# Neural-network predictions for real and hypothetical materials (not simulated directly)

compound, symmetry, method, result
Y8Nb4N, R-3m, ML-DFT (r2SCAN), mean interband ε2 from 800 to 2500 nm 40.7
anti-PbCl2-type Cs2Se, -, ML-r2SCAN+rVV10, highest longitudinal phonon frequency at gamma 139 cm-1
FeGaO6Sb2, "P1, No. 1", ML-r2SCAN+U, largest atomic moment 3.9 μB
O4TcW, "P2/c, No. 13", ML-DFT (r2SCAN), formation energy with spin-orbit coupling -1.88 eV/atom